Estimates, from a fitted model

Columns: ML-estimated temperature of fusion [K]; ML-estimated coefficient of thermal conductivity [W/(cm K)]; ML-estimated shear modulus [GPa]
KIr2: 1500 0.16 46
Te2SbS2I3: 550 0.0065 7.6
LaFe3: 1400 0.074 31
Ga2Ni3Se2: 1000 0.09 36
Li8YO6 [R-3]: 1500 0.050 60
EuRh2Al2: 1600 0.22 46
Hf3Ni: 1700 0.068 43
CaNa2 [P63/mmc]: 500 0.68 3.9
Na6MnSe3O14: 950 0.017 21
LiBiI4: 690 0.0039 7.7
HoLi: 950 0.28 13
RbAlBi4Se8: 1000 0.0037 14
Cs3MnCl5: 810 0.0075 8
GdTl2: 1300 0.14 24
HoNbB4: 2900 0.58 210
Eu2C2O7: 1300 0.043 45
KSr3F10: 900 0.016 19
CaHo2NiO5: 2300 0.027 78
Cs3SmI6: 950 0.0044 4.9
Si3B6Ru7: 1900 0.25 140
Cs2SnO3: 1300 0.013 19
PF3 [P212121]: 190 0.016 3.7
SeCl3: 300 0.011 5.1
TiC0.882Cl0.098: 2900 0.27 160
Rb4SrF6: 1100 0.012 14
MgSi4: 1100 0.068 47
Al2Sn3Te6: 880 0.0070 14
MnCrAgO4: 1400 0.018 38
IrO: 1700 0.48 80
LiAl3I10: 500 0.0055 5.0
SCl4: 250 0.013 4.2
BrAu2: 700 0.014 6.3